All results below come from a machine-learned surrogate that estimates what the named method would give; none is a calculation or measurement. Some random noise has been added.

Question: For one magnesium atom in place of a host Ge atom at the interface that Ge (001) forms with Nb5Si3 (remark: an idealized interface), what is the best-site segregation energy (interface minus semiconductor interior) in ML-estimated DFT-r2SCAN? Answer: about -2.1 eV.
[ML-estimated DFT-r2SCAN] The segregation energy for the carbon-on-Si substitution at the interface between TiAl3 (D022) and Si (001) (remark: an idealized interface) is -0.4 eV.
The ML-estimated DFT-r2SCAN number for the segregation energy (final minus initial energy as the dopant leaves the semiconductor interior for the best interface site) of an extra titanium atom between lattice sites where Ni3Ge meets Si (001) (remark: an idealized interface) is -1.75 eV.
Based on ML-estimated DFT-r2SCAN, the segregation energy (energy change on moving the dopant from inside the semiconductor to its most stable interface site) for an interstitial zinc atom at the buried interface of IrO2-covered Si (110) (remark: an idealized interface) is estimated at -1.4 eV.
We report the ML-estimated DFT-r2SCAN dopant segregation energy (best interface site relative to the semiconductor interior, negative if the interface is preferred) for substitutional gallium on the Si site where NiGe meets SiGe (001) (remark: an idealized interface) as about -0.36 eV.
